{"compound": "K₂NaBi₃Rh₃", "space_group": "#139", "method": "ML-r2SCAN+rVV10", "E_form [eV per atom]": -0.23}
{"compound": "Zr5AgIn3", "space_group": "P63/mcm", "method": "ML-r2SCAN", "E_form [eV per atom]": -0.34}
{"compound": "Hf₆SnPt₇Au₄", "space_group": "#200", "method": "ML-r2SCAN", "E_form [eV per atom]": -0.91}
{"compound": "CsLi₃Zn₂Cl₈", "space_group": "#31", "method": "ML-r2SCAN", "E_form [eV per atom]": -1.84}
{"compound": "In4Si3P2Te3", "space_group": "P-1", "method": "ML-r2SCAN+rVV10", "E_form [eV per atom]": -0.19}
{"compound": "Ba₂NbO(PO₄)₂F", "space_group": "#4", "method": "ML-r2SCAN", "E_form [eV per atom]": -3.07}
{"compound": "Mg₂₄Sb₆P₅N₅", "space_group": "#230", "method": "ML-r2SCAN+rVV10", "E_form [eV per atom]": -0.72}
{"compound": "Cs3HfF7", "space_group": "Cm", "method": "ML-r2SCAN", "E_form [eV per atom]": -3.59}